Machine-learning estimates, not calculations

surrogate HSE06 predicts that the 1NN complex of substitutional Sr on the Hf site with a single Fe interstitial in HfO2 in Pca21 has a binding energy of the complex formed via Sr_Hf(-2) + Fe_i(+2) → Sr_Hf–Fe_i(0) of 1.14 eV.